Surrogate-model predictions

[estimated HSE06] HfO2 (Pca21), C atom occupying a Hf site next to Se substituting for O: defect-pair binding energy for C_Hf(-2) + Se_O(0) → C_Hf–Se_O(-2) = 2.07 eV
[surrogate HSE06] 4H-SiC, nearest-neighbor pair of Mn replacing a C atom and B replacing a Si atom: binding energy at E_F = the conduction band's bottom = 0.66 eV
[ML-estimated HSE06] silicon, nearest-neighbor pair of a chlorine atom at an interstitial site and a beryllium atom at an interstitial site: binding energy (positive if they attract) (Be_i(0) + Cl_i(0) → Be_i–Cl_i(0)) = 1.14 eV